Surrogate-model predictions

Vanadium migration by the interstitial mechanism in ZrO2 (space group P42/nmc) (tetragonal, charge +3) was studied in surrogate HSE06 hybrid DFT, where its migration barrier equals 2.28 eV.